Surrogate-model predictions

* polar orthorhombic HfO2, interstitial Cu next to Cd occupying one Hf site: ML-HSE06 (remark: shallow levels aren't counted) (+1/0) level measured from the valence band maximum 1.08 eV